Compound	Theory	Remark	Hole barrier from the first layer into the second [eV]
In0.875Al0.125Sb/InP0.125Sb0.875 on In0.5625Al0.4375Sb(001)	ML-HSE06 + SOC	this method failed a lab check	0.03
In0.875Ga0.125As/Al0.5Ga0.5As0.375Sb0.625 on Al0.5Ga0.5Sb(001)	ML-HSE06 + SOC	this method failed a lab check	-0.23
interface of Si0.71875Ge0.28125 with In0.25Al0.75As on a (110) Zn0.5Mg0.5S substrate	ML-HSE06 + SOC	this method failed a lab check	0.25
In0.5Al0.1875Ga0.3125As/In0.375Al0.625As on InAs(001)	ML-HSE06 + SOC	this method failed a lab check	0.16